Estimates for ideal, clean interfaces

Q: What does ML-estimated r2SCAN+rVV10 give for the NiSi2(110) (Fm-3m)/AgCl(100) (Fm-3m) interface (remark: this method failed a lab check: work of separation)?
A: The work per unit area to separate the interface into two free surfaces is 0.86 J m⁻².

Task: estimate the ML-estimated r2SCAN+rVV10 result for the TaTe4(110) (P4/mcc)/TiS3(10-1) (P21/m) interface (remark: this method failed a lab check: work of separation).
Answer: work per unit area to separate the interface into two free surfaces 0.27 J m⁻²

Task: estimate the ML-estimated r2SCAN+rVV10 result for an Ir(111)/Ti2N(110) stack (remark: this method has passed no lab check, and failed one on pairs that react).
Answer: reversible work per unit area to separate the interface into two free surfaces 4.46 J m⁻²

Q: What does ML-estimated r2SCAN+rVV10 give for Pnma SrHfO3(010) on Pm-3m KMgF3(100)?
A: The work per unit area to separate the interface into two free surfaces is 2.07 J m⁻².

Q: What does ML-estimated r2SCAN+rVV10 give for the Rh2P(111) (Fm-3m)/Hf3AlN(010) (Cmcm) interface?
A: The work per unit area to separate the interface into two free surfaces is 4.25 J m⁻².

Task: estimate the ML-estimated r2SCAN+rVV10 result for the Nb4O5(100) (P42/nmc)/TaSi2(10-10) (P6422) interface.
Answer: work per unit area to separate the interface into two free surfaces 4.36 J m⁻²

Task: estimate the ML-estimated r2SCAN+rVV10 result for the Fe2B(001) (I4/mcm)/ZrO2(100) (Pca21) interface (remark: this method failed a lab check: work of separation).
Answer: work per unit area to separate the interface into two free surfaces 2.18 J m⁻²

Task: estimate the ML-estimated r2SCAN+rVV10 result for the ZnTe(111)A (F-43m)/BaAgSb(0001) (P63/mmc) interface.
Answer: work per unit area to separate the interface into two free surfaces 0.35 J m⁻²

Task: estimate the ML-estimated r2SCAN+rVV10 result for the Ag2F(10-10) (P-3m1)/YSi2(11-20) (P6/mmm) interface.
Answer: work per unit area to separate the interface into two free surfaces 1.66 J m⁻²

Q: What does ML-estimated r2SCAN+rVV10 give for the Cs2PtCl6(100) (Fm-3m)/KBiS2(11-20) (R-3m) interface?
A: The work per unit area to separate the interface into two free surfaces is 0.3 J m⁻².

Q: What does ML-estimated r2SCAN+rVV10 give for the Rh(100) (Fm-3m)/NiMnSb(111) (F-43m) interface?
A: The work per unit area to separate the interface into two free surfaces is 4.56 J m⁻².

Q: What does ML-estimated r2SCAN+rVV10 give for the HfN(100) (Fm-3m)/NdZn(100) (Pm-3m) interface?
A: The work per unit area to separate the interface into two free surfaces is 2.1 J m⁻².

Q: What does ML-estimated r2SCAN+rVV10 give for the NdAlO3(10-14) (R-3c)/ZrSe3(001) (P21/m) interface?
A: The work per unit area to separate the interface into two free surfaces is 0.52 J m⁻².

Task: estimate the ML-estimated r2SCAN+rVV10 result for the W(100) (Im-3m)/BeO2H2(001) (P212121) interface (remark: this method failed a lab check: work of separation).
Answer: work per unit area to separate the interface into two free surfaces 2.01 J m⁻²

Task: estimate the ML-estimated r2SCAN+rVV10 result for an Au(111)/Al-ended Ti2AlN(0001) stack (remark: this method has passed no lab check, and failed one on pairs that react).
Answer: reversible work per unit area to separate the interface into two free surfaces 3.28 J m⁻²

Task: estimate the ML-estimated r2SCAN+rVV10 result for the PdGe(011) (Pnma)/V3Sn(111) (Pm-3n) interface.
Answer: work per unit area to separate the interface into two free surfaces 3.55 J m⁻²

Q: What does ML-estimated r2SCAN+rVV10 give for Cmcm CrB(021) on Immm Li2PdO2(011) (remark: this method failed a lab check: work of separation)?
A: The work per unit area to separate the interface into two free surfaces is 2.71 J m⁻².

Task: estimate the ML-estimated r2SCAN+rVV10 result for the InGaO3(0001) (P63/mmc)/Sb2Te3(0001) (R-3m) interface.
Answer: work per unit area to separate the interface into two free surfaces 0.31 J m⁻²

Task: estimate the ML-estimated r2SCAN+rVV10 result for the Mo(110) (Im-3m)/CoAl2O4(100) (Fd-3m) interface (remark: this method failed a lab check: work of separation).
Answer: work per unit area to separate the interface into two free surfaces 2.51 J m⁻²

Q: What does ML-estimated r2SCAN+rVV10 give for Fm-3m GdSb(100) on Imm2 Cu2GeTe3(010)?
A: The work per unit area to separate the interface into two free surfaces is 0.76 J m⁻².

Q: What does ML-estimated r2SCAN+rVV10 give for the ZrGe(001) (Pnma)/NbRh3(110) (Pm-3m) interface?
A: The work per unit area to separate the interface into two free surfaces is 3.69 J m⁻².

Q: What does ML-estimated r2SCAN+rVV10 give for the HgIn(10-14) (R-3m)/BaCeO3(001) (Pnma) interface (remark: this method failed a lab check: work of separation)?
A: The work per unit area to separate the interface into two free surfaces is 0.92 J m⁻².

Task: estimate the ML-estimated r2SCAN+rVV10 result for the Ta2Ni(101) (I4/mcm)/MoC(11-20) (P-6m2) interface.
Answer: work per unit area to separate the interface into two free surfaces 5.14 J m⁻²

Q: What does ML-estimated r2SCAN+rVV10 give for P42/mnm V8N(100) on R-3m Bi4Te3(10-14) (remark: this method failed a lab check: work of separation)?
A: The work per unit area to separate the interface into two free surfaces is 2.81 J m⁻².